Surrogate-model predictions for materials that may not exist (not calculations).

Formula; Functional; Remark; Young's modulus (Y) [GPa]
amorphous Al48Si22B17Fe13 oxide; ML-r²SCAN+rVV10; a learned potential made the glass; 94
melt-quenched amorphous Si21.5Ta9.8Mg3.3La1.8O43.2N20.3; ML-r²SCAN+rVV10; a learned potential made the glass; 113
melt-quenched amorphous germanium-antimony-tellurium (26 at.% Ge, 37 at.% Sb and 37 at.% Te); ML-r²SCAN+rVV10; a learned potential made the glass; 29
melt-quenched amorphous (Al0.56La0.44)2O3; ML-r²SCAN+rVV10; a learned potential made the glass; 97